Values estimated by a neural network for possibly hypothetical materials (not first-principles results).

La2Pd6Sb [R-3m], (01-15) surface by ML-r2SCAN meta-GGA → work function 3.7 eV